Note: every value here is a machine-learned estimate of the named method's result; none was calculated or measured. Some random noise has been added.

At the surrogate r2SCAN+rVV10 level, the relaxed film-substrate work of separation for Al(001) in contact with C54-type TiSi2(111) across an interface containing F at a coverage of 3/4 ML (remark: this method has passed no lab check, and failed one on pairs that react) is about 0.82 J/m2.
For an overlayer of Cr(110) on Pb-terminated PbTiO3(100) with Mg at 0.56 monolayer coverage at the buried interface (remark: not checked against measurements), the relaxed separation energy per unit area at the surrogate r2SCAN level of theory is about 1.38 J/m2.
With the surrogate r2SCAN functional, the work of separation for an overlayer of Sn(100) on Nb-terminated Nb2AlC(0001) with 5.0 atoms of Si per square nanometre at the buried interface (remark: not checked against measurements) works out to about 1.7 J/m2.
For reference, the surrogate r2SCAN relaxed adhesion energy (work per area to split the interface, minimized over which surface keeps the impurity) for the Os(0001)/Nb2O5(110) boundary decorated with O impurities at 1.4e15 cm⁻² (remark: not checked against measurements) is 0.2 J/m2.
The surrogate r2SCAN prediction for the work of separation after relaxation of Al3Sc(111) on TaSi2(0001) with Mg at 7.6 atoms per nm² where the two meet (remark: not checked against measurements) is 1.8 J/m2.
Surrogate r2SCAN | the In(101)/Al-terminated Ti2AlN(0001) stack with 10.2 atoms/nm² of Mg between the layers (remark: not checked against measurements) | work of separation (relaxed separated slabs minus the joined interface, per unit area, with the impurity on its preferred side) | 1.0 J/m2
The relaxed interfacial work of separation for W(110)/TaN-terminated Ta2N(10-11) with C at a coverage of 0.55 ML between film and substrate (remark: this method has passed no lab check, and failed one on pairs that react), according to surrogate r2SCAN+rVV10, is about 3.75 J/m2.
For reference, the surrogate r2SCAN relaxed film-substrate work of separation for the Au(001)/TiSi(110) interface after the addition of Ti at 11.7 atoms per nm² (remark: not checked against measurements) is 2.61 J/m2.
If surrogate r2SCAN+rVV10 is used for the Pd(001)/polar orthorhombic hafnia-type HfO2(210) boundary decorated with 1.1e15 O atoms per square centimetre (remark: this method failed a lab check: a work of adhesion's change between two substrates), the resulting work of adhesion (energy per area to part the interface into relaxed surfaces, leaving the impurity where the energy is lower) is 0.9 J/m2.
Surrogate r2SCAN+rVV10 relaxed work of separation (impurity left on the energetically preferred surface) for the Ag(111)/Ni2Si(210) boundary decorated with 3/4 ML of Cr (remark: this method has passed no lab check, and failed one on pairs that react): 2.65 J/m2.
Density functional theory with surrogate r2SCAN+rVV10 puts the work of adhesion (energy per area to part the interface into relaxed surfaces, leaving the impurity where the energy is lower) for Ru(0001) on NbC(001) with 1.4e15 Si atoms per square centimetre between them (remark: this method has passed no lab check, and failed one on pairs that react) at about 2.56 J/m2.
The surrogate r2SCAN+rVV10 data give the interfacial work of separation (both surfaces relaxed, impurity retained by the one that binds it more strongly) for Rh(001) on baddeleyite-type HfO2(-111) with O at 0.42 monolayer coverage where the two meet (remark: this method failed a lab check: a work of adhesion's change between two substrates) as 1.6 J/m2.
